| crystal | symmetry | case | functional | remark | trap level E_t − E_v (0/+1) [eV] |
|---|---|---|---|---|---|
| hexagonal PdBaLiH₃ | P6₃/mmc | Li vacancy defect | ML-r2SCAN with HSE06 band edges | further charges may be stable | 0.40 |
| Al3O3(PO4) | R3m | interstitial H | ML-r2SCAN with HSE06 band edges | further charges may be stable | 4.86 |
| triclinic GaLu₅S₉ | P-1 | Zr at the Lu position | ML-DD-RSH-CAM | further charges may be stable | 2.63 |
| orthorhombic MgCaCdP₂ | Cmc2₁ | In at the Cd position | ML-hybrid DFT (HSE06) | further charges may be stable | 1.71 |
| monoclinic CsTeSe₃ | P2₁/c | Cl at the Se position | ML-hybrid DFT (HSE06) | further charges may be stable | 0.37 |
| CdTiO3 | R3c | Tm on Cd's site | ML-r2SCAN with HSE06 band edges | further charges may be stable; 4f levels left out | 3.64 |
| tetragonal Al₄CaO₇ | P-42₁c | antisite Al on the Ca sublattice | ML-DD-RSH-CAM | further charges may be stable | 6.76 |
| orthorhombic ZnSiN₂ | Pna2₁ | O at the N position | ML-r2SCAN with HSE06 band edges | further charges may be stable | 4.59 |
| Y2Si2O7 | C2/m | Si on Y's site | ML-r2SCAN with HSE06 band edges | further charges may be stable | 4.98 |
| AlN | P63mc | Ti on Al's site | ML-hybrid DFT (HSE06) | further charges may be stable | 3.69 |
| CaY2ZrO6 | R3 | Eu on Ca's site | ML-DD-RSH-CAM | further charges may be stable | 4.44 |
| hexagonal AlAgSe₂ | P6₃/mmc | Se self-interstitial | ML-hybrid DFT (HSE06) | further charges may be stable | 0.42 |
| tetragonal Zn₅SeS₄ | I-4m2 | Ba at the Zn position | ML-r2SCAN with HSE06 band edges | further charges may be stable | 0.23 |
| hexagonal CuYO₂ | P6₃/mmc | C at the O position | ML-r2SCAN with HSE06 band edges | further charges may be stable | 0.99 |
| orthorhombic SnZnAsP | I2₁2₁2₁ | Sb at the Sn position | ML-hybrid DFT (HSE06) | further charges may be stable | 1.07 |
| PtS | P42/mmc | interstitial S | ML-r2SCAN with HSE06 band edges | further charges may be stable | 0.69 |
| NaBiSe2 | R-3m | interstitial Bi | ML-r2SCAN with HSE06 band edges | further charges may be stable | 1.54 |
| Zr3O3N2 | Cm | interstitial O | ML-r2SCAN with HSE06 band edges | further charges may be stable | 0.72 |
| CdZn4Se5 | I-4m2 | Be on Zn's site | ML-hybrid DFT (HSE06) | further charges may be stable | 0.01 |
| orthorhombic MgCa₂As₂ | Cmc2₁ | La at the Ca position | ML-hybrid DFT (HSE06) | further charges may be stable | 1.87 |
| Ba2MgBi2 | Cmc21 | La on Ba's site | ML-hybrid DFT (HSE06) | further charges may be stable | 0.97 |
| rhombohedral GaIn₃O₆ | R-3 | H interstitial | ML-r2SCAN with HSE06 band edges | further charges may be stable | 2.94 |
| triclinic Ga₂PtGeS₄ | P1 | Si at the Ga position | ML-DD-RSH-CAM | further charges may be stable | 1.91 |
| orthorhombic GaBi₂AgSe₅ | Cmc2₁ | Sr at the Ag position | ML-hybrid DFT (HSE06) | further charges may be stable | 1.34 |
| rhombohedral Sc₂Sr₃O₆ | R-3c | O self-interstitial | ML-r2SCAN+rVV10 with HSE06 band edges | further charges may be stable | 0.49 |
| monoclinic BiY₃O₃ | C2/m | Zr at the Y position | ML-hybrid DFT (HSE06) | further charges may be stable | 0.19 |
| tetragonal HfBa₃Se₅ | P4/mbm | Br at the Se position | ML-r2SCAN+rVV10 with HSE06 band edges | further charges may be stable | 1.66 |
| cubic Rh₃Pa₃Sb₄ | I-43d | H interstitial | ML-hybrid DFT (HSE06) | further charges may be stable | 0.57 |
| tetragonal MgAg₂SiTe₄ | I-42m | antisite Mg on the Ag sublattice | ML-r2SCAN+rVV10 with HSE06 band edges | further charges may be stable | 1.39 |
| hexagonal AlCuO₂ | P6₃/mmc | Sm at the Cu position | ML-r2SCAN with HSE06 band edges | further charges may be stable; 4f levels left out | 2.94 |
| MgHgSn2As4 | I-4 | La on Hg's site | ML-r2SCAN+rVV10 with HSE06 band edges | further charges may be stable | 0.42 |
| monoclinic TiCu₂Se₃ | C2/m | Nb at the Ti position | ML-r2SCAN with HSE06 band edges | further charges may be stable | 0.51 |